Surrogate-model predictions

estimated r²SCAN+rVV10 run on Pm-3m HoRh(110) on Pnma SnSe(100) (remark: this method failed a lab check: work of separation) finished: work of separation = 1.61 J/m²